{"formula": "Ag₂Cu₅W", "sg": "No. 139", "xc": "ML-r2SCAN meta-GGA", "hydrostatic bulk modulus [GPa]": 150}
{"formula": "PS₃Sb", "sg": "No. 11", "xc": "ML-r2SCAN+rVV10", "hydrostatic bulk modulus [GPa]": 17}
{"formula": "C₃MgTa₂", "sg": "No. 71", "xc": "ML-r2SCAN meta-GGA", "hydrostatic bulk modulus [GPa]": 246}
{"formula": "Ir₂PdSn₃Y₃", "sg": "No. 189", "xc": "ML-r2SCAN meta-GGA", "hydrostatic bulk modulus [GPa]": 118}
{"formula": "Cu₃FeLa₄Nb₆", "sg": "No. 1", "xc": "ML-r2SCAN meta-GGA", "hydrostatic bulk modulus [GPa]": 82}
{"formula": "Dy2ScAs6Pt12", "sg": "Imm2", "xc": "ML-r2SCAN meta-GGA", "hydrostatic bulk modulus [GPa]": 166}
{"formula": "MgGa3Al9", "sg": "C2/m", "xc": "ML-r2SCAN meta-GGA", "hydrostatic bulk modulus [GPa]": 74}
{"formula": "MnGaGeIr", "sg": "P21/m", "xc": "ML-r2SCAN meta-GGA", "hydrostatic bulk modulus [GPa]": 123}